ML estimates for real and hypothetical materials:

Cd6K2Te7 (P4_2nm, No. 102) by ML-r2SCAN+rVV10 (remark: without LO-TO splitting) → highest Γ-point phonon frequency 179 cm-1
InxGa1−xAs (x = 0.125)/HgxCd1−xS (x = 0.5) heterojunction on GaAs(001) by ML-HSE06+SOC (remark: this method failed a lab check) → ΔEv (In0.125Ga0.875As relative to Hg0.5Cd0.5S) 0.87 eV
InP (F-43m), Ti on In's site by ML-DD-RSH-CAM (remark: further charges may be stable) → (0/1+) level relative to the valence band maximum 0.56 eV
Li3PbBi3Te7 (R3) by ML-DFT (r2SCAN) → electron band mass 0.30 mₑ
B2F5O2Sb (P-1, No. 2) by ML-DFT (r2SCAN) → hole eff. mass 4.6 mₑ
AuPS4 (P-1, No. 2), bromine substituting for sulfur by ML-r2SCAN+rVV10 with HSE06 band edges (remark: further charges may be stable) → (0/1+) level relative to the valence band maximum 0.69 eV
CrGaMgO4 (Imma, No. 74), neutral oxygen vacancy, O-rich conditions by ML-DFT (r2SCAN) → E_form 5.54 eV
Nb2NiO6 (P2_1/c, No. 14) by ML-r2SCAN+U, with HSE06's ε∞ → εs 29.7
Na(TeH4ON2)Cl·H2O (C2) by ML-r2SCAN and r2SCAN+rVV10 → εs 6.00
ErMoO6Sr2 (P2_1/c, No. 14) by ML-r2SCAN+U → electron band mass 1.06 mₑ
BaZrxHf1−xO3 (x = 0.75)/PbZrxTi1−xO3 (x = 0.25) heterojunction on NdScO3(001) by an ML model of a dielectric-dependent hybrid+SOC (remark: this method failed a lab check) → ΔEv (BaZr0.75Hf0.25O3 relative to PbZr0.25Ti0.75O3) -1.32 eV
AsS6Sb3 (Pmn2_1, No. 31) by ML-r2SCAN+rVV10 → predicted energy band gap 1.09 eV
AuCoLa4 (C2/c, No. 15) by ML-DFT (r2SCAN) → enthalpy of formation -0.26 eV per atom
CdFeO6SrTa (Fdd2, No. 43) by ML-r2SCAN+U → hole eff. mass 2.74 mₑ
Ba4Cu3F4Nb4O16Sr (P-1, No. 2), evaluated at temperature T = 300 K by ML-DFT (r2SCAN) → κ_lat without phonon-isotope scattering 1.92 W m⁻¹ K⁻¹
BaS3Te (P2_1/m, No. 11) by ML-r2SCAN+rVV10 → rigidity modulus 14.7 GPa